Formula & Symmetry & System & Functional & E$_{form}$ [eV] \\
\hline
triclinic Be$_{2}$Al$_{3}$Ge$_{27}$TeAs$_{5}$ & P1, triclinic & neutral arsenic vacancy, in the arsenic-rich limit & ML-r2SCAN+rVV10 & 3.00 \\
Ta12CrO33 & C2 & neutral O vacancy, O-rich & ML-r²SCAN & 3.09 \\
rhombohedral CaLa$_{8}$Si$_{2}$Ni$_{16}$Pt & R$\bar{3}$m, rhombohedral & neutral lanthanum vacancy, in the lanthanum-rich limit & ML-r²SCAN & 1.68 \\
monoclinic ordered CsIn$_{0.5}$Al$_{0.5}$Se$_{2}$ & C2, monoclinic & neutral selenium vacancy, in the selenium-rich limit & ML-r2SCAN+rVV10 & 2.36 \\
tetragonal ordered NiGa$_{0.5}$Al$_{0.5}$Se$_{2}$ & I$\bar{4}$, tetragonal & neutral selenium vacancy, in the selenium-rich limit & ML-r²SCAN & 2.89 \\
monoclinic Ga$_{2}$Sc$_{3}$O$_{8}$ & C2/m, monoclinic & neutral oxygen vacancy, in the oxygen-rich limit & ML-PBEsol & -0.43 \\
LaFeS3 & P-1 & neutral Fe vacancy, Fe-rich & ML-r²SCAN & 2.22 \\
triclinic Ni$_{3}$HfO$_{5}$ & P$\bar{1}$, triclinic & neutral oxygen vacancy, in the oxygen-rich limit & ML-r2SCAN+U & 4.91 \\
TbSnRh & Cmcm & neutral Rh vacancy, Rh-rich & ML-r²SCAN & 1.64 \\
rhombohedral ordered Cs$_{2}$K$_{0.5}$Li$_{0.5}$FeF$_{6}$ & R$\bar{3}$m, rhombohedral & neutral cesium vacancy, in the cesium-rich limit & ML-r2SCAN+U & 6.47 \\
hexagonal GdB$_{2}$ & P6/mmm, hexagonal & neutral boron vacancy, in the boron-rich limit & ML-r²SCAN & 2.09 \\
orthorhombic RhAgSi & Pnma, orthorhombic & neutral rhodium vacancy, in the rhodium-rich limit & ML-r²SCAN & 2.28 \\
rhombohedral Te$_{2}$P$_{12}$Ir$_{3}$S & R$\bar{3}$m, rhombohedral & neutral iridium vacancy, in the iridium-rich limit & ML-r²SCAN & 3.40 \\
VK$_2$RbO$_4$ & I$\bar{4}$2m, no. 121 & neutral vacancy on the vanadium sublattice, V-rich chemical potentials & ML-r2SCAN+U & 12.78 \\
AgBa$_3$N & P6$_3$/mmc, no. 194 & neutral vacancy on the N sublattice, N-rich chemical potentials & ML-r2SCAN+rVV10 & 1.80 \\
LiPaN2 & P2/m & neutral N vacancy, N-rich & ML-r2SCAN+rVV10 & 3.99 \\